ML-r²SCAN gives an amorphous SiO2/HfO2 stack with an oxide layer whose cations are 50% barium and 50% technetium (remark: a learned potential made the glass; this method failed a lab check; the HfO2 is largely crystalline) a Vt shift of -0.876 V.
ML-r²SCAN predicts that an amorphous SiO2/HfO2 stack with an oxide layer whose cations are 75% tantalum and 25% tungsten (remark: a learned potential made the glass; this method failed a lab check; the HfO2 is largely crystalline) has a Vt shift of -0.226 V.
ML-r²SCAN predicts that an amorphous SiO2/HfO2 stack with an oxide layer whose cations are 75% zirconium and 25% yttrium (remark: a learned potential made the glass; this method failed a lab check; the HfO2 is largely crystalline) has a Vt shift of -0.152 V.
ML-r²SCAN predicts that an amorphous SiO2/HfO2 stack with an oxide layer whose cations are 50% tantalum and 50% gadolinium (remark: a learned potential made the glass; this method failed a lab check; the HfO2 is largely crystalline) has a Vt shift of -0.210 V.
ML-r²SCAN predicts that the a-SiO2/tantalum oxide/a-HfO2 heterostructure (remark: a learned potential made the glass; this method failed a lab check; the HfO2 is largely crystalline) has a Vt shift of -0.220 V.
ML-r²SCAN predicts that an amorphous SiO2/HfO2 stack with an oxide layer whose cations are 50% aluminum and 50% holmium (remark: a learned potential made the glass; this method failed a lab check; the HfO2 is largely crystalline) has a Vt shift of -0.152 V.
ML-r²SCAN predicts that an amorphous SiO2/HfO2 stack with an oxide layer whose cations are 75% samarium and 25% uranium (remark: a learned potential made the glass; this method failed a lab check; the HfO2 is largely crystalline) has a Vt shift of -0.332 V.
ML-r²SCAN gives an amorphous SiO2/HfO2 stack with an oxide layer whose cations are 75% actinium and 25% europium (remark: a learned potential made the glass; this method failed a lab check; the HfO2 is largely crystalline) a Vt shift of -0.587 V.
ML-r²SCAN gives amorphous SiO2/HfO2 with an oxide layer of 75% Po and 25% Mg (remark: a learned potential made the glass; this method failed a lab check; the HfO2 is largely crystalline) a Vt shift of -0.782 V.
ML-r²SCAN predicts that an amorphous SiO2/HfO2 stack with an oxide layer whose cations are 50% beryllium and 50% indium (remark: a learned potential made the glass; this method failed a lab check; the HfO2 is largely crystalline) has a Vt shift of -0.038 V.
ML-r²SCAN predicts that an amorphous SiO2/HfO2 stack with an oxide layer whose cations are 50% beryllium and 50% polonium (remark: a learned potential made the glass; this method failed a lab check; the HfO2 is largely crystalline) has a Vt shift of -0.630 V.
ML-r²SCAN predicts that an amorphous SiO2/HfO2 stack with an oxide layer whose cations are 50% gadolinium and 50% titanium (remark: a learned potential made the glass; this method failed a lab check; the HfO2 is largely crystalline) has a Vt shift of -0.221 V.
ML-r²SCAN gives an amorphous SiO2/HfO2 stack with an oxide layer whose cations are 75% cesium and 25% sodium (remark: a learned potential made the glass; this method failed a lab check; the HfO2 is largely crystalline) a Vt shift of -2.174 V.
ML-r²SCAN gives amorphous SiO2/HfO2 with an oxide layer of 75% Na and 25% Sr (remark: a learned potential made the glass; this method failed a lab check; the HfO2 is largely crystalline) a Vt shift of -1.528 V.
ML-r²SCAN predicts that amorphous SiO2/HfO2 with an oxide layer of 75% In and 25% W (remark: a learned potential made the glass; this method failed a lab check; the HfO2 is largely crystalline) has a Vt shift of -0.166 V.
ML-r²SCAN predicts that an amorphous SiO2/HfO2 stack with an oxide layer whose cations are 75% gallium and 25% germanium (remark: a learned potential made the glass; this method failed a lab check; the HfO2 is largely crystalline) has a Vt shift of 0.111 V.
ML-r²SCAN predicts that amorphous SiO2/HfO2 with an oxide layer of 50% Dy and 50% Li (remark: a learned potential made the glass; this method failed a lab check; the HfO2 is largely crystalline) has a Vt shift of -0.677 V.
ML-r²SCAN predicts that an amorphous SiO2/HfO2 stack with an oxide layer whose cations are 50% cerium and 50% scandium (remark: a learned potential made the glass; this method failed a lab check; the HfO2 is largely crystalline) has a Vt shift of -0.382 V.
ML-r²SCAN predicts that an amorphous SiO2/HfO2 stack with a layer of thallium oxide at a cation areal density of 10.9×10¹⁴ cm⁻² (remark: a learned potential made the glass; this method failed a lab check; the HfO2 is largely crystalline) has a Vt shift of -1.157 V.
ML-r²SCAN gives an amorphous SiO2/HfO2 stack with an oxide layer whose cations are 75% strontium and 25% dysprosium (remark: a learned potential made the glass; this method failed a lab check; the HfO2 is largely crystalline) a Vt shift of -1.004 V.
ML-r²SCAN predicts that amorphous SiO2/HfO2 with an oxide layer of 75% Zr and 25% U (remark: a learned potential made the glass; this method failed a lab check; the HfO2 is largely crystalline) has a Vt shift of -0.145 V.
ML-r²SCAN gives an amorphous SiO2/HfO2 stack with an oxide layer whose cations are 75% barium and 25% bismuth (remark: a learned potential made the glass; this method failed a lab check; the HfO2 is largely crystalline) a Vt shift of -1.297 V.
ML-r²SCAN gives an amorphous SiO2/HfO2 stack with an oxide layer whose cations are 75% gallium and 25% lithium (remark: a learned potential made the glass; this method failed a lab check; the HfO2 is largely crystalline) a Vt shift of -0.296 V.
ML-r²SCAN gives an amorphous SiO2/HfO2 stack with an oxide layer whose cations are 75% samarium and 25% mercury (remark: a learned potential made the glass; this method failed a lab check; the HfO2 is largely crystalline) a Vt shift of -0.720 V.
ML-r²SCAN predicts that an amorphous SiO2/HfO2 stack with an oxide layer whose cations are 75% gallium and 25% tin (remark: a learned potential made the glass; this method failed a lab check; the HfO2 is largely crystalline) has a Vt shift of 0.082 V.
ML-r²SCAN gives amorphous SiO2/HfO2 with an oxide layer of 50% Sr and 50% Ti (remark: a learned potential made the glass; this method failed a lab check; the HfO2 is largely crystalline) a Vt shift of -0.628 V.
ML-r²SCAN gives an amorphous SiO2/HfO2 stack with an oxide layer whose cations are 50% indium and 50% tellurium (remark: a learned potential made the glass; this method failed a lab check; the HfO2 is largely crystalline) a Vt shift of -0.430 V.
ML-r²SCAN gives amorphous SiO2/HfO2 with an oxide layer of 75% Ce and 25% Tl (remark: a learned potential made the glass; this method failed a lab check; the HfO2 is largely crystalline) a Vt shift of -0.573 V.
ML-r²SCAN predicts that an amorphous SiO2/HfO2 stack with an oxide layer whose cations are 75% cerium and 25% ytterbium (remark: a learned potential made the glass; this method failed a lab check; the HfO2 is largely crystalline) has a Vt shift of -0.405 V.
ML-r²SCAN gives an amorphous SiO2/HfO2 stack with an oxide layer whose cations are 50% phosphorus and 50% cerium (remark: a learned potential made the glass; this method failed a lab check; the HfO2 is largely crystalline) a Vt shift of -0.591 V.
ML-r²SCAN gives an amorphous SiO2/HfO2 stack with an oxide layer whose cations are 50% praseodymium and 50% titanium (remark: a learned potential made the glass; this method failed a lab check; the HfO2 is largely crystalline) a Vt shift of -0.325 V.
ML-r²SCAN gives amorphous SiO2/HfO2 with an oxide layer of 75% Nb and 25% Ge (remark: a learned potential made the glass; this method failed a lab check; the HfO2 is largely crystalline) a Vt shift of -0.188 V.